Properties predicted by machine learning for materials that may not exist (not simulated directly):

When tetragonal Na₅PO₄Se (space group #129) is calculated with ML-r²SCAN, the hole eff. mass is 6.9 m0.